| Formula | Symmetry | Method | Heat of formation [eV per atom] |
|---|---|---|---|
| rhombohedral Ba6IrPtAu2 | R3 | ML-r2SCAN meta-GGA | -0.56 |
| monoclinic Bi2Mo3O14 | C2 | ML-HSE06 hybrid DFT | -1.39 |